Machine-learning estimates for possibly hypothetical materials (not first-principles results)

As(01-12)/1L-TiS3 by ML-r2SCAN+rVV10 with HSE06 band edges (remark: this method failed a lab check) → electron barrier 0.3 eV